Machine-learning estimates, not calculations

Task: estimate the estimated r2SCAN+rVV10 result for the tantalum oxynitride (100) (P21/c)/CsAuCl3(001) (I4/mmm) interface.
Answer: W_sep 0.29 J m-2

Task: estimate the estimated r2SCAN+rVV10 result for Pm-3m HoHg(110) on Pbcn V2C(110).
Answer: W_sep 3.3 J m-2

Task: estimate the estimated r2SCAN+rVV10 result for the BaMg2Bi2(0001) (P-3m1)/beryllium sulfide (110) (F-43m) interface.
Answer: W_sep 0.35 J m-2

Q: What does estimated r2SCAN+rVV10 give for the lithium(111) (Im-3m)/titanium digermanide (001) (Fddd) interface?
A: The W_sep is 1.86 J m-2.

Q: What does estimated r2SCAN+rVV10 give for the scandium niobate (010) (P2/c)/Sr3GeO(010) (Pnma) interface?
A: The W_sep is 1.49 J m-2.

Q: What does estimated r2SCAN+rVV10 give for the indium monotelluride (100) (Fm-3m)/zinc diselenide (110) (Pa-3) interface (remark: this method failed a lab check: work of separation)?
A: The W_sep is 0.61 J m-2.

Task: estimate the estimated r2SCAN+rVV10 result for the titanium carbide (100) (Fm-3m)/cesium hexafluorogermanate (110) (Fm-3m) interface (remark: this method failed a lab check: work of separation).
Answer: W_sep 0.45 J m-2

Task: estimate the estimated r2SCAN+rVV10 result for the Zr3AlN(001) (Cmcm)/lead selenide (100) (Fm-3m) interface (remark: this method failed a lab check: work of separation).
Answer: W_sep 2 J m-2

Task: estimate the estimated r2SCAN+rVV10 result for the tungsten(100) (Pm-3n)/Ti6Ge5(010) (Ibam) interface.
Answer: W_sep 4.65 J m-2

Q: What does estimated r2SCAN+rVV10 give for Fm-3m YB12(111) on F-43m InSb(110) (remark: this method failed a lab check: work of separation)?
A: The W_sep is 1.57 J m-2.

Q: What does estimated r2SCAN+rVV10 give for the YCu5(11-21) (P6/mmm)/RbPrSe2(10-14) (R-3m) interface (remark: this method failed a lab check: work of separation)?
A: The W_sep is 1.12 J m-2.

Q: What does estimated r2SCAN+rVV10 give for the TiGa3(101) (I4/mmm)/aluminum titanate (010) (Cmcm) interface (remark: this method failed a lab check: work of separation)?
A: The W_sep is 1.23 J m-2.

Q: What does estimated r2SCAN+rVV10 give for the AuSn4(110) (Ccce)/V3B2(100) (P4/mbm) interface?
A: The W_sep is 3.02 J m-2.

Task: estimate the estimated r2SCAN+rVV10 result for the Nb3S4(10-10) (P63/m)/barium nickelate (11-20) (P63/mmc) interface (remark: this method failed a lab check: work of separation).
Answer: W_sep 1.3 J m-2

Task: estimate the estimated r2SCAN+rVV10 result for I4/m Nb5Te4(110) on Fm-3m PaN(100).
Answer: W_sep 1.45 J m-2

Task: estimate the estimated r2SCAN+rVV10 result for Pmmn Cu3Al(100) on P63/mmc Ti2AlC(0001).
Answer: W_sep 4.13 J m-2